Machine-learning estimates for known or invented materials.

1. silicon zirconium oxynitride glass (Zr/(Si+Zr) = 0.07, N/(N+O) = 0.59): ML-r2SCAN+rVV10 (remark: a learned potential made the glass) density (d) 3.03 g/cc
2. CuSr2O2Br [R-3m], N_O: ML-r2SCAN with HSE06 band edges (remark: further charges may be stable) E(0/-) - E_VBM 2.37 eV
3. RuTi3Se4O16 [Fmm2]: ML-r²SCAN predicted bandgap energy 0.70 eV
4. Rb10Ge2Se7O11 [P-3]: ML-r2SCAN+rVV10 predicted bandgap energy 2.46 eV
5. HgBa2Br6 [P2_1/c], at 300 K: ML-r2SCAN+rVV10 phonon thermal conductivity of the isotopically pure crystal 0.38 W/mK
6. Tc-doped Ag at 650 K: ML-r²SCAN ΔG_seg (bulk → GB) -0.03 eV
7. Pb6O10BN [Pmmn], (102) face, from the bulk band edges: ML-HSE06 E_vac − E_VBM 6.00 eV
8. Fe3ZrSi2 [P6_3/mmc], (0001) face: an ML model of the study of adsorption in HSE06+D4 (starting from r2SCAN+rVV10's structures) ΔE_ads of O (HSE06-D4) -2.62 eV
9. HfGa5Pr3O14 [P-1]: ML-r²SCAN formation energy per atom -2.86 eV atom⁻¹
10. ordered Mg0.2Cd0.8Te [R3m], Sc_Mg: ML-r2SCAN+rVV10 with HSE06 band edges (remark: further charges may be stable) E(+/0) - E_VBM 1.68 eV
11. TiSrO3 [Pna2_1], (010) face: ML-r2SCAN+rVV10 E_vac − E_VBM 6.30 eV
12. Rh3MgLa2Si4 [P-4m2]: ML-r²SCAN formation energy per atom -0.90 eV atom⁻¹
13. BiBO3 [Pmc2_1]: ML-r²SCAN ε(0) 23.9
14. double perovskite La2LiSbO6: ML-r²SCAN directionally averaged lattice thermal conductivity κl at 300 K for a monoisotopic composition (Peierls–Boltzmann equation, r2SCAN) 2.59 W/mK
15. silicon magnesium oxynitride glass (Mg/(Si+Mg) = 0.37, N/(N+O) = 0.15): ML-r2SCAN with HSE06's shift (remark: a learned potential made the glass; this method failed a lab check) predicted optical band gap (Tauc) 5.64 eV
16. HgBaSe2 [Pca2_1]: ML-r2SCAN and r2SCAN+rVV10 ε∞ 6.34
17. Rh3Hf3GeP2 [P-62m], (20-21) face: ML-r²SCAN γ_surf 1.76 J/m²
18. Mn-doped Ag at 650 K: ML-r²SCAN ΔG_seg (bulk → GB) -0.01 eV
19. GeS2 [P3_121]: ML-r²SCAN ε(0) 7.7
20. W(110) on ReB2(11−20) (rhenium diboride structure): ML-r2SCAN+rVV10 (remark: this method failed a lab check) work of separation 5.91 J/m²
21. TaTiC2 [R-3m]: ML-PBEsol ρ(300 K) 13.0 micro-ohm cm
22. monolayer SnSe2 on ZrSiTe: ML-r2SCAN+rVV10 Wad (unrelaxed) 0.26 J/m²
23. amorphous Si18Ge12Sb9S51Te10: an ML model of a learned potential mass per unit volume 2.85 g/cc
24. Al2Er [Fd-3m], (210) face: ML-RPBE ΔE_ads(COOH) at the RPBE level -1.83 eV